In place of calculations or measurements, all entries below give a machine-learned model's estimate of what the named method would yield. Some random noise has been added.

Turning to Bi(0001) on NiSi(210) (MnP structure) with F at a dose of 6.4e14 cm^-2 trapped beneath the film (remark: this method has passed no lab check, and failed one on pairs that react), the estimated r2SCAN+rVV10 relaxed work of separation (impurity left on the energetically preferred surface) amounts to about 0.4 J/m2.
In estimated r2SCAN, the segregation energy per atom (most stable interface position minus a position inside the semiconductor) associated with Mo3Ge (A15) on SiGe(110) with a single Ta interstitial at the interface (remark: an idealized interface) is -2.9 eV.
Within estimated HSE06, the neutral binding energy (referenced to the two isolated neutral defects, positive if pairing is favoured) for an empty O lattice site immediately neighbouring the As-on-N substitution in orthorhombic Si2N2O comes to 0.6 eV.
With the estimated r2SCAN functional, the segregation energy (negative when the best interface site is more stable than a site inside the semiconductor) for the Nb3Ge/Si(111) interface with S on the Si sublattice (remark: an idealized interface) works out to about -2.3 eV.
Estimated HSE06 | a single O interstitial in the first coordination shell of the Ru_Al substitutional defect in α-Al2O3 | defect binding energy (pair and separate parts all uncharged, positive means bound) | about 0.6 eV
